Approximate values from a learned model for possibly hypothetical materials (not first-principles results).

Calculations on a neutral Sr monovacancy in SrPt3In3 (space group Pmmn) (Sr-rich) with ML-DFT-r2SCAN yield a defect formation enthalpy ΔH_f of 3.53 eV. Calculations on Y2TaNi8Pd10 (space group P4/mmm) with ML-DFT-r2SCAN yield an enthalpy of formation of -0.32 eV per atom. Calculations on the interface of CaSnO3 with Ca0.5Pb0.5Hf0.75Ti0.25O3, (001) orientation, at the in-plane lattice constant of GdScO3 with an ML model of a dielectric-dependent hybrid+SOC (remark: this method failed a lab check) yield an electron barrier from CaSnO3 into Ca0.5Pb0.5Hf0.75Ti0.25O3 of 0.42 eV. With ML-DFT-HSE06, we obtain for SrTiO3 (space group Pm-3m) an electronic dielectric constant of 5.14. With ML-DFT-r2SCAN, we obtain for V2WPt8(010) surface (space group C2/m) a surface energy γ of 2.26 J m-2. With ML-DFT-r2SCAN, we obtain for CuZnAl6 (space group P4/mmm) a bulk modulus K of 96 GPa. With ML-DFT-HSE06, we obtain for La9Sc2Bi3Sb2O24 (space group P-1) an estimated electronic band gap of 2.87 eV. Calculations on Cr7Pd5(131) surface (space group C2/m) with ML-RPBE yield a DFT-RPBE adsorption energy E_ads of O of -1.20 eV.